Learned estimates of DFT results for materials that may not exist (not first-principles results).

Calculations on Ra2AlPaO6 in C2 with ML-HSE06 yield an estimated band gap of 4.99 eV.
With ML-r²SCAN+rVV10, we obtain for F-43m NbFeSb(110) on I-42d CuGaS2(101) (remark: this method failed a lab check) a work of separation of 1.66 J/m².
With ML-HSE06, we obtain for P on Si's site in Ag2CdSiS4 in I-42m (remark: further charges may be stable) a transition level above valence band (+1/0) of 1.93 eV.
With ML-r²SCAN, we obtain for ordered NiGe0.75Si0.25 in P2_1/m a mean linear thermal expansion at 300 K of 11.4 ppm/K.
With ML-r²SCAN, from the Fermi surface, we obtain for Pd2Ga5 in P63/mmc a mean plasma frequency of 4.52 eV.
With ML-r²SCAN, we obtain for TaNbFe2Sb2 in P-1 a bulk modulus of 161 GPa.
Calculations on a neutral missing lanthanum atom in CaLaSb4 in Cmmm (La-rich) with ML-r²SCAN yield a formation energy of 4.57 eV.
Calculations on the interface between Ni3Fe and Al2O3 with ML-r²SCAN (remark: a learned potential made the glass; this method failed a lab check) yield an effective work function of 4.44 eV.
Calculations on WNi4 in I4/m with ML-r²SCAN yield a plasma frequency of 3.26 eV.
Calculations on the (211) surface of MgPd4Ga4 in I4/mmm with ML-r²SCAN yield a work function of 4.29 eV.
Calculations on NiGeRuO5 in Cc (at 300 K) with ML-r²SCAN yield an isotopically pure lattice thermal conductivity of 14.2 W/(m K).
With ML-r²SCAN+rVV10, we obtain for RaPa2S6 in P-31m a formation energy of -1.93 eV/atom.
Calculations on a (11-1)-oriented CaZn2Cl6 surface in C2/c with ML-r²SCAN+rVV10 yield an ionization potential of 7.80 eV.
With ML-r²SCAN+rVV10 with HSE06 band edges, we obtain for CoGe(100) on top of MgAl2Se4(0001) (remark: this method failed a lab check) an electron barrier of 0.60 eV.
Calculations on melt-quenched amorphous Zr17.7Si13.3Te2.3O66.7 with ML-r²SCAN+rVV10 (remark: a learned potential made the glass) yield a formation energy of -3.17 eV/atom.
With ML-r²SCAN+rVV10, we obtain for amorphous Zn58Ge25Sn17 oxide (remark: a learned potential made the glass) a formation energy of -1.67 eV/atom.
With ML-GW (G₀W₀@r²SCAN), we obtain for Ca(NH2)2 in I4_1/amd an estimated band gap of 5.46 eV.
With ML-r²SCAN, we obtain for TiAl2 on Ga2AsSb(110) an interface energy of 1.01 J/m².
Calculations on amorphous Si29Sb19Te36Ge16 with an ML model of a learned potential yield a density of 4.81 g/cm³.
With ML-r²SCAN, we obtain for the Al host with Cl solute at T = 400 K a free energy of segregation to grain boundaries of -1.40 eV.
Calculations on TiAl(101) deposited on YOF(0001) with ML-r²SCAN+rVV10 (remark: this method failed a lab check) yield a work of separation of 0.54 J/m².
Calculations on the interface between Nb3Ni and Al2O3 with ML-r²SCAN (remark: a learned potential made the glass) yield a unrelaxed work of separation of 2.57 J/m².
Calculations on NaTl2Ge2F7 in P-1 with ML-HSE06 yield an estimated band gap of 4.47 eV.
With ML-r²SCAN+rVV10, we obtain for Ba7Pb2Se12S3 in P-1 a formation energy of -1.56 eV/atom.